Surrogate-model predictions

1. Im-3m Na(110) on Pm-3m YB6(110): surrogate r²SCAN+rVV10 ideal work of separation 1.64 J m-2
2. Sr3SnO (110) on a Ni2In3 (01-11) substrate: surrogate r²SCAN+rVV10 ideal work of separation 1.08 J m-2
3. Fm-3m HfN(100) on Fm-3m K2PtCl6(100): surrogate r²SCAN+rVV10 (remark: this method failed a lab check: work of separation) ideal work of separation 1.09 J m-2
4. I-4 Zr3Te(101) on Fm-3m Au(111): surrogate r²SCAN+rVV10 ideal work of separation 2.9 J m-2
5. NbRu (110) on an InN (10-10) substrate: surrogate r²SCAN+rVV10 (remark: this method failed a lab check: work of separation) ideal work of separation 3.48 J m-2
6. YB4 (100) on a cubic GeTe (111) substrate: surrogate r²SCAN+rVV10 (remark: this method failed a lab check: work of separation) ideal work of separation 1.84 J m-2
7. MnIr (110) on a TmIn3 (110) substrate: surrogate r²SCAN+rVV10 ideal work of separation 3.07 J m-2
8. Nb5N6 (0001) on a rhombohedral Ga2O3 (0001) substrate: surrogate r²SCAN+rVV10 (remark: this method failed a lab check: work of separation) ideal work of separation 3.95 J m-2
9. NbB2 (10-11) on a MgB2 (10-10) substrate: surrogate r²SCAN+rVV10 ideal work of separation 3.32 J m-2
10. Fm-3m La(100) on P21/c NdPO4(010): surrogate r²SCAN+rVV10 (remark: this method failed a lab check: work of separation) ideal work of separation 1.38 J m-2
11. In (101) bonded to rhombohedral trifluoride-structured AlF3 (01−12): surrogate r²SCAN+rVV10 (remark: this method failed a lab check: a work of adhesion's change between two substrates) ideal work of separation 0.26 J m-2
12. ScSi (010) on a Cr (100) substrate: surrogate r²SCAN+rVV10 ideal work of separation 2.31 J m-2